Machine-learning estimates, not calculations

Al substituting for Hf with a vacancy left by a missing Hf atom as its nearest neighbour in monoclinic HfO2 was studied in estimated HSE06, where its fixed-charge binding energy for Al_Hf(-1) + v_Hf(-4) → Al_Hf–v_Hf(-5) equals -0.01 eV.